Within ML-r2SCAN with hybrid band edges, a-Ga₀.₆Er₀.₄O₁.₀₉N₀.₂₇ in contact with gallium arsenide (remark: a learned potential made the glass; this method failed a lab check; 4f levels left out) is found to have an Ec(Ga₀.₆Er₀.₄O₁.₀₉N₀.₂₇) - Ec(GaAs) of 0.7 eV.

Within an ML model of a calculation of effective masses (r2SCAN on HSE06's structure, without spin-orbit coupling), B1 Li1 Se4 Zn2 (Pmn2₁) is found to have a mean hole effective mass mh* of 0.8 mₑ.

Within ML-r²SCAN, the (001) face of Ba1 C2 (C2/m) is found to have a surface energy σ of 0.3 J m-2.

In0.5625Al0.3125Ga0.125As/In0.625Al0.375Sb on InSb(001) was studied in ML-HSE06 + spin-orbit coupling (remark: this method failed a lab check), where its Ec(In₀.₆₂₅Al₀.₃₇₅Sb) - Ec(In₀.₅₆₂₅Al₀.₃₁₂₅Ga₀.₁₂₅As) equals 0.9 eV.

Au1 Ba1 Pr1 S3 (Cmcm) was studied in ML-r2SCAN+rVV10, where its enthalpy of formation equals -1.8 eV per atom.

Within ML-r2SCAN+U+rVV10, Co3 Mn2 O8 (C2/m) is found to have an enthalpy of formation of -1.5 eV per atom.

Within ML-r²SCAN, Ba1 Ge1 O6 Sr1 Ti1 (F-43m) is found to have an electron band mass of 1.9 mₑ.

The (201) surface of PdCu2Sb2 (C2/m) was studied in ML-r²SCAN, where its adsorption energy E_ads of H at the r2SCAN level equals 0.2 eV.

C₁₀H₈CoN₆O₄As₂ (P-1) was studied in ML-r2SCAN+rVV10, where its enthalpy of formation equals -0.2 eV per atom.

Within ML-r²SCAN, a neutral Al-site vacancy in Al2 B6 Mg1 (Pbam) (Al-rich chemical potentials) is found to have an E_f of 1.0 eV.

Within ML-r2SCAN+rVV10, lead telluride (110)/magnesium silicide (110) (remark: this method failed a lab check) is found to have an ideal work of separation (W_sep) of 1.0 J m-2.

Within ML-r2SCAN+rVV10 with HSE06 band edges, TiN(001) on CaWO4(001) (scheelite structure) is found to have an n-type barrier height of 0.6 eV.

vanadium ditelluride/ML bismuth oxybromide was studied in ML-r2SCAN+rVV10, where its energy per unit area to separate the interface into unrelaxed slabs equals 0.2 J m-2.

the SrZr₀.₂₅Ti₀.₇₅O₃/Ba₀.₅Sr₀.₅Hf₀.₂₅Sn₀.₇₅O₃ interface on a (001) Ba₀.₅Pb₀.₅Zr₀.₅Ti₀.₅O₃ substrate was studied in an ML model of a dielectric-dependent hybrid + spin-orbit coupling (remark: this method failed a lab check), where its Ev(SrZr₀.₂₅Ti₀.₇₅O₃) - Ev(Ba₀.₅Sr₀.₅Hf₀.₂₅Sn₀.₇₅O₃) equals 0.8 eV.

Within ML-r2SCAN+rVV10, titanium aluminide (110)/TaRuSb(110) (remark: this method failed a lab check) is found to have an ideal work of separation (W_sep) of 3.1 J m-2.

In1 O4 Ta1 (P2/c) was studied in ML-r²SCAN, where its high-frequency dielectric constant ε∞ equals 4.5.

The (10-14) face of Al1 Lu2 O6 Sc1 (R-3) (from the bulk band edges) was studied in ML-r²SCAN, where its ionization potential equals 6.8 eV.

Within ML-r2SCAN with HSE06's shift, Ge₀.₁₁Sb₀.₀₃Se₀.₈₆ glass (remark: a learned potential made the glass; this method failed a lab check) is found to have an estimated Tauc band gap of 1.6 eV.

the germanium/In₀.₃₇₅Ga₀.₆₂₅P interface on a (001) InP substrate was studied in ML-HSE06 + spin-orbit coupling (remark: this method failed a lab check), where its Ec(In₀.₃₇₅Ga₀.₆₂₅P) - Ec(Ge) equals 0.4 eV.

the lead hafnate/SrZr₀.₇₅Ti₀.₂₅O₃ interface on a (001) SrZrO₃ substrate was studied in an ML model of a dielectric-dependent hybrid + spin-orbit coupling (remark: this method failed a lab check), where its Ec(SrZr₀.₇₅Ti₀.₂₅O₃) - Ec(PbHfO₃) equals 0.2 eV.

The (01-18) surface of PSbS3 (R3m) was studied in ML-r²SCAN, where its surface energy σ equals 0.1 J m-2.

Vacancy-mediated Li self-diffusion in Ge3 Li3 Sn7 (Fm-3m) (path: the easiest) was studied in ML-r2SCAN on a learned potential's paths, where its activation barrier for hopping equals 0.7 eV.

LaRh2 on Si(111) was studied in ML-r²SCAN, where its specific interfacial energy equals -1.1 J m-2.

lanthanum oxysulfide (0001) with a Hf₃AlN(021) overlayer was studied in ML-r2SCAN+rVV10 with HSE06 band edges (remark: this method failed a lab check), where its n-type barrier height equals 0.7 eV.

Within an ML model of a dielectric-dependent hybrid + spin-orbit coupling, the β-Al₀.₇₅In₀.₂₅GaO₃/β-Al₀.₅In₀.₂₅Ga₁.₂₅O₃ interface on a (001) β-Al₀.₇₅Ga₁.₂₅O₃ substrate (remark: this method failed a lab check) is found to have an Ev(β-Al₀.₇₅In₀.₂₅GaO₃) - Ev(β-Al₀.₅In₀.₂₅Ga₁.₂₅O₃) of -0.1 eV.

Within ML-r²SCAN, the (10-10) surface of Na3AlO2 (P-3m1) is found to have a surface energy σ of 0.4 J m-2.

Within ML-r2SCAN+rVV10, silicon boron yttrium oxynitride glass (B/(Si+B+Y) = 0.21, Y/(Si+B+Y) = 0.16, N/(N+O) = 0.64) (remark: a learned potential made the glass) is found to have a ΔEf of -1.8 eV per atom.

Within ML-r2SCAN+rVV10, P-62m TaN(10-10) on P21/c La2SiO5(010) (remark: this method failed a lab check) is found to have an ideal work of separation (W_sep) of 2.1 J m-2.

Within ML-r²SCAN, Nb2AlC on Si(110), with segregated In is found to have a specific interfacial energy of 0.5 J m-2.

In2 K2 O6 Pb1 (C2/m) was studied in ML-r2SCAN and HSE06, where its high-frequency dielectric constant ε∞ equals 3.4.

Within ML-HSE06, As2 O5 (Pccn) is found to have an estimated energy band gap of 3.5 eV.

F7 Mg1 Ra1 W1 (P2₁/c) was studied in ML-r2SCAN+U, where its electron band mass equals 0.5 mₑ.